Estimates for ideal, clean interfaces

When P63/mmc WSe2(0001) on I4/mmm K2HgO2(001) is calculated with ML-r2SCAN+rVV10, the work of separation is 0.3 J/m².

When cubic LuNiSb (110) with a hexagonal Dy (0001) overlayer is calculated with ML-r2SCAN+rVV10 (remark: this method failed a lab check: work of separation), the work of separation is 2.3 J/m².

We ran ML-r2SCAN+rVV10 on Pnma TiSi(110) on R-3m Sr2NI(10-14) (remark: this method failed a lab check: work of separation) and found that its work of separation is 1 J/m².

When fcc Pt (110) with an orthorhombic RuB2 (001) overlayer is calculated with ML-r2SCAN+rVV10, the work of separation is 3.9 J/m².

We ran ML-r2SCAN+rVV10 on cubic HfRu (110) with a rhombohedral Ni3Se2 (10-11) overlayer and found that its work of separation is 2.6 J/m².

We ran ML-r2SCAN+rVV10 on Ca (111) bonded to SrF2 (110) (remark: this method failed a lab check: a work of adhesion's change between two substrates) and found that its work of separation is 0.6 J/m².

We ran ML-r2SCAN+rVV10 on tetragonal CdSnAs2 (110) with a B2 VTc (110) overlayer (remark: this method failed a lab check: work of separation) and found that its work of separation is 2.7 J/m².

When P63/mmc MnAs(10-10) on Fm-3m Pt(110) is calculated with ML-r2SCAN+rVV10, the work of separation is 3.3 J/m².